Estimates for ideal, clean interfaces

film of Pd(001) on Bi2O3(010) (bismite type) / ML-estimated r2SCAN+rVV10 (remark: this method failed a lab check: a work of adhesion's change between two substrates) / ideal work of separation: 1.1 J/m2
hexagonal Zr(0001)/rhombohedral Sb2Te3(0001) interface / ML-estimated r2SCAN+rVV10 (remark: this method failed a lab check: work of separation) / ideal work of separation: 2 J/m2
orthorhombic HfGe2(021)/cubic YbHg(110) interface / ML-estimated r2SCAN+rVV10 / ideal work of separation: 1.9 J/m2
hexagonal Hf2S(0001)/hexagonal Ti2AlN(0001) interface / ML-estimated r2SCAN+rVV10 / ideal work of separation: 4 J/m2
cubic LuRh2(111)/rhombohedral B6O(0001) interface / ML-estimated r2SCAN+rVV10 (remark: this method failed a lab check: work of separation) / ideal work of separation: 4.5 J/m2
rhombohedral CuInO2(01-12)/orthorhombic CsCuO(110) interface / ML-estimated r2SCAN+rVV10 / ideal work of separation: 0.5 J/m2
hexagonal ZrB2(0001)/tetragonal Ta3B2(100) interface / ML-estimated r2SCAN+rVV10 / ideal work of separation: 5.5 J/m2
Fm-3m TiC(100) on Pmmn Ag3Sn(001) / ML-estimated r2SCAN+rVV10 / ideal work of separation: 1.6 J/m2
tetragonal Hf2Ge(211)/hexagonal MoTe2(0001) interface / ML-estimated r2SCAN+rVV10 (remark: this method failed a lab check: work of separation) / ideal work of separation: 0.8 J/m2
Fm-3m Ag(110) on Fm-3m NdTe(100) / ML-estimated r2SCAN+rVV10 / ideal work of separation: 1.2 J/m2
cubic MgPd(110)/tetragonal NbTe4(100) interface / ML-estimated r2SCAN+rVV10 / ideal work of separation: 1.2 J/m2
cubic ThN(111)/cubic LaMg2(110) interface / ML-estimated r2SCAN+rVV10 / ideal work of separation: 2.3 J/m2
orthorhombic BiCuS2(001)/tetragonal MgSiAs2(001) interface / ML-estimated r2SCAN+rVV10 / ideal work of separation: 0.8 J/m2
I4/mmm In(001) on Im-3m Ta(110) / ML-estimated r2SCAN+rVV10 / ideal work of separation: 2.6 J/m2
cubic TmIn3(111)/monoclinic SrGa4O7(100) interface / ML-estimated r2SCAN+rVV10 (remark: this method failed a lab check: work of separation) / ideal work of separation: 2 J/m2
cubic Bi4Si3O12(110)/cubic Na2Te(110) interface / ML-estimated r2SCAN+rVV10 / ideal work of separation: 0.8 J/m2
hexagonal Co(10-10)/cubic MgAg(100) interface / ML-estimated r2SCAN+rVV10 / ideal work of separation: 2.7 J/m2
hexagonal CuI(11-20)/tetragonal ZnP2(001) interface / ML-estimated r2SCAN+rVV10 / ideal work of separation: 0.8 J/m2
TiSi2(010) [Cmcm]/tetragonal CoPt(001) interface / ML-estimated r2SCAN+rVV10 / ideal work of separation: 5 J/m2
rhombohedral NiS(11-20)/orthorhombic Pd2B(010) interface / ML-estimated r2SCAN+rVV10 / ideal work of separation: 1.4 J/m2
cubic TbZn(100)/orthorhombic NdBO3(101) interface / ML-estimated r2SCAN+rVV10 (remark: this method failed a lab check: work of separation) / ideal work of separation: 1.8 J/m2
monoclinic Cu6Sn5(110)/rhombohedral Ni3Se2(10-11) interface / ML-estimated r2SCAN+rVV10 / ideal work of separation: 1.2 J/m2
P4/mbm Hf3Si2(100) on Pm-3m HoRh(100) / ML-estimated r2SCAN+rVV10 / ideal work of separation: 4.6 J/m2
cubic TmAu(111)/rhombohedral Y6WO12(10-11) interface / ML-estimated r2SCAN+rVV10 (remark: this method failed a lab check: work of separation) / ideal work of separation: 2.4 J/m2
tetragonal NbRu(110)/orthorhombic Cr3C2(001) interface / ML-estimated r2SCAN+rVV10 / ideal work of separation: 5.3 J/m2
cubic YMg(100)/cubic CdSe(110) interface / ML-estimated r2SCAN+rVV10 (remark: this method failed a lab check: work of separation) / ideal work of separation: 2.5 J/m2
cubic Rh(110)/cubic SrTiO3(110) interface / ML-estimated r2SCAN+rVV10 (remark: this method failed a lab check: work of separation) / ideal work of separation: 1.7 J/m2
P-3m1 SiTe2(10-10) on Fm-3m HgF2(110) / ML-estimated r2SCAN+rVV10 (remark: this method failed a lab check: work of separation) / ideal work of separation: 0.4 J/m2
Pm-3m TbHg(110) on P6/mmm LaCu2(10-11) / ML-estimated r2SCAN+rVV10 / ideal work of separation: 2.1 J/m2
cubic RbF(100)/SiO2(001) [P41212] interface / ML-estimated r2SCAN+rVV10 / ideal work of separation: 1.1 J/m2
rhombohedral InSe(0001)/tetragonal PtS(100) interface / ML-estimated r2SCAN+rVV10 / ideal work of separation: 0.6 J/m2
I4/mmm Y2BiO2(101) on Fm-3m Al(110) / ML-estimated r2SCAN+rVV10 / ideal work of separation: 1.3 J/m2